Neural-network predictions for possibly hypothetical materials (not simulated directly).

[ML-r²SCAN] LiRa3TaO6 (R-3c): vibrational free energy (298 K) = -2 meV/atom
[ML-r2SCAN with HSE06 band edges] Sc5Pb3 contact to β-Ga2O3(010) (remark: this method failed a lab check): hole barrier = 4.23 eV
[ML-r²SCAN] AlY3 (Pmm2, orthorhombic): resistivity times mean free path = 28.9 ×10⁻¹⁶ Ω m²
[ML-r²SCAN] TiV2AlC2 (P-1): interband ε2 (2 eV) = 18.5
[ML-r²SCAN] AuTiZn (P-3m1, trigonal): colour CIELAB (L*) = 80.6
[ML-r2SCAN+rVV10] NbSeTe2 (P4, tetragonal): volume = 26.0 Å³ per atom
[ML-r2SCAN+U] Ag3F8La3NpP3Tl (R3, rhombohedral): elastic constant (C11) = 103 GPa
[ML-r²SCAN] CaMg8Al4 (P1): reflectance (650 nm) = 80.9 %